Crystal; Space group; System; Method; Remark; Result
Mn2CaMg3O5S2; I-4m2; -; ML-r2SCAN; -; mean electron effective mass 1.02 m_e
Cu2PF; P-1; -; ML-r2SCAN+rVV10; -; formation energy -0.78 eV/atom
barium platinate (BaPtO3); Pnma; (0 1 1)-oriented surface, from the bulk band edges; ML-r2SCAN; -; ionization energy 3.90 eV
amorphous Hf74Nb12Co10Sc4 oxide; -; -; ML-r2SCAN+rVV10; a learned potential made the glass; formation energy -3.48 eV/atom